Values estimated by a neural network for known or invented materials.

Formula & Space group & Method & Result \\
\hline
tetragonal Cr4Hf3O20Pb & No. 139 & ML-r2SCAN and r2SCAN+rVV10 & vibrational part of the static dielectric constant 9.9 \\
Al6Mo5Cu & Immm & ML-r2SCAN & worst-axis ρ_0λ 22.7 ×10⁻¹⁶ Ω m² \\
tetragonal AgMo2O8Tb & No. 82 & ML-r2SCAN & hydrostatic piezoelectric strain coefficient (magnitude) 0.00 pC/N \\
monoclinic ordered MnSe1.5S0.5 & No. 6 & ML-r2SCAN+rVV10 & mean atomic volume 20.3 Å^3/atom \\
triclinic DyIrSn2 & No. 2 & ML-r2SCAN & shear wave velocity 1.75 km s⁻¹ \\
monoclinic MgSe6Zn5 & No. 12 & ML-r2SCAN & estimated volume deformation potential of the minimum direct band gap -3.17 eV \\
monoclinic Au4Fe12Nb3Sb3Zr5 & No. 9 & ML-r2SCAN & real part ε_1 of the complex permittivity for 633 nm light 1.6 \\
monoclinic As7Hf3Ni10P3 & No. 12 & ML-r2SCAN & FM stabilisation energy against the most favourable competing order 0 meV per magnetic atom \\
Ra2MgSc4In2F20 & Pmmm & ML-r2SCAN shifted to the HSE06 gap & direct absorption onset at α = 10 μm⁻¹ 5.09 eV \\
tetragonal I4Ir3La2Pd & No. 115 & ML-r2SCAN & worst-axis ρ_0λ 387 ×10⁻¹⁶ Ω m² \\
La8MgZn2Ga3Cu6 & P4/mbm & ML-r2SCAN & stiffness coefficient c11 80 GPa \\
orthorhombic Ag3Co2Sb11Si6Ta12 & No. 25 & ML-r2SCAN+rVV10 & root mean square (RMS) electron velocity on the Fermi surface 3.88 ×10⁵ m/s \\